Neural-network predictions (not calculations)

Q: What does ML-r2SCAN+rVV10 give for amorphous Zn59Sn24Sb11Au6 oxide (remark: a learned potential made the glass)?
A: The energy of formation is -1.63 eV per atom.

Q: What does an ML model of a dielectric-dependent hybrid + spin-orbit coupling give for the Sr₀.₅Pb₀.₅Zr₀.₇₅Ti₀.₂₅O₃/Sr₀.₅Pb₀.₅HfO₃ heterojunction, strained to PbSnO₃ (001) (remark: this method failed a lab check)?
A: The conduction band lineup (Sr₀.₅Pb₀.₅HfO₃ measured from Sr₀.₅Pb₀.₅Zr₀.₇₅Ti₀.₂₅O₃) is 0.66 eV.

Q: What does ML-r2SCAN+D4 give for a (100)-oriented surface of cerium tritelluride (CeTe₃) in P2₁/m?
A: The E_surf is 0.23 J/m2.

Task: estimate the ML-r2SCAN meta-GGA result for Ca5Ge3 on GaN(0001).
Answer: γ_int 1.03 J/m2

Q: What does an ML model of a dielectric-dependent hybrid + spin-orbit coupling give for Sr0.5Pb0.5Zr0.75Hf0.25O3/PbHf0.5Ti0.5O3 on SrTiO3(001) (remark: this method failed a lab check)?
A: The valence band lineup (Sr₀.₅Pb₀.₅Zr₀.₇₅Hf₀.₂₅O₃ measured from PbHf₀.₅Ti₀.₅O₃) is 0.03 eV.

Task: estimate the ML-r2SCAN+rVV10 result for InAl6Sb7 in P63 (temperature: 300).
Answer: r2SCAN-BTE orientationally averaged lattice thermal conductivity at room temperature in the isotopically pure limit 19.2 W m-1 K-1

Q: What does ML-r2SCAN+rVV10 give for Y₄MgLa₁₂ in Im-3m?
A: The formation energy per atom is 0.04 eV per atom.

Q: What does ML-r2SCAN+rVV10 give for a (111)-oriented surface of Na₂Y₂Hg₃ in P4/mmm?
A: The work function φ is 3.02 eV.

Q: What does ML-r2SCANh give for BaSn₂O₅ in Cmce?
A: The total (electronic + ionic) dielectric constant is 14.1.

Q: What does ML-r2SCAN+rVV10 give for η′-Cu₆Sn₅ (110)/tetragonal ZrO₂ (001) (remark: this method failed a lab check)?
A: The work of separation is 0.69 J/m2.

Q: What does ML-r2SCAN meta-GGA give for Ba₂LaO₄ in I4/mmm?
A: The formation energy per atom is -2.89 eV per atom.

Q: What does ML-r2SCAN+rVV10 with HSE06 band edges give for the Cl_{S} defect in K₂SiS₄ in C2/m (growth conditions most conducive to defect formation) (remark: further charges may be stable)?
A: The defect formation enthalpy with the Fermi energy at midgap is 1.38 eV.

Q: What does ML-r2SCAN+rVV10 give for CsCl-type LiTl (110)/orthorhombic Ag₂BaSnS₄ (001) (remark: this method failed a lab check)?
A: The work of separation is 0.83 J/m2.

Task: estimate the ML-r2SCAN meta-GGA result for La₁₅Al₃Sn₂As₄ in Pbam.
Answer: estimated VBM–CBM gap 0.00 eV

Task: estimate the ML-r2SCAN meta-GGA result for DyNiSi₂ in P4/mmm.
Answer: bulk modulus B0 129 GPa

Task: estimate the ML-r2SCAN meta-GGA result for SrMgGa₂Ta₂ in P-3m1.
Answer: bulk modulus B0 80 GPa

Q: What does ML-HSEsol give for Al₂GeSe in I-42d?
A: The total (electronic + ionic) dielectric constant is 11.5.

Q: What does an ML model of a dielectric-dependent hybrid + spin-orbit coupling give for the BaTiO₃/PbHfO₃ heterojunction, strained to Ba₀.₅Sr₀.₅HfO₃ (001) (remark: this method failed a lab check)?
A: The valence band lineup (BaTiO₃ measured from PbHfO₃) is -0.36 eV.

Q: What does ML-r2SCAN with HSE06 band edges give for the Oᵢ defect in dysprosium gallium garnet (DyGG) (remark: further charges may be stable; 4f levels left out)?
A: The E(+/0) - E_VBM is 1.15 eV.

Task: estimate the ML-r2SCAN with HSE06 band edges result for C on P's site in Mg2SnSiP4 in I-4 (remark: further charges may be stable).
Answer: E(0/-) - E_VBM 0.38 eV

Q: What does ML-r2SCAN meta-GGA give for NbH2 on GaN(10-10)?
A: The γ_int is 1.31 J/m2.

Task: estimate the ML-HSE06 + spin-orbit coupling result for the CdSe/In₀.₂₅Al₀.₇₅As₀.₂₅Sb₀.₇₅ heterojunction, strained to InAs (110) (remark: this method failed a lab check).
Answer: valence band lineup (CdSe measured from In₀.₂₅Al₀.₇₅As₀.₂₅Sb₀.₇₅) -1.18 eV

Q: What does ML-r2SCAN meta-GGA give for a (110)-oriented surface of Zn₃P₂S₈ in I-4m2?
A: The ionization potential is 6.32 eV.

Task: estimate the ML-r2SCAN+rVV10 result for cubic YSe (100)/rhombohedral TlBiS₂ (0001) (remark: this method failed a lab check).
Answer: work of separation 0.63 J/m2